{"formula": "Sb3IrW2O12", "sg": "P321", "xc": "ML-r2SCAN+U", "calculated density [g/cm3]": 7.33}